Estimates for ideal, clean interfaces

## Pm-3m SmRh(110) on F-43m SiGe(110)
ML-estimated r2SCAN+rVV10 results
remark: this method failed a lab check: work of separation
W_sep: 2.58 J m⁻²

## SrGa4(112) on LaCuO3(01-12)
ML-estimated r2SCAN+rVV10 results
W_sep: 3.48 J m⁻²

## In(101) on W2C(101) (ζ-Fe2N structure)
ML-estimated r2SCAN+rVV10 results
remark: this method has passed no lab check, and failed one on pairs that react
W_sep: 2.55 J m⁻²

## Ir(111) on FeNi3(100)
ML-estimated r2SCAN+rVV10 results
W_sep: 5.32 J m⁻²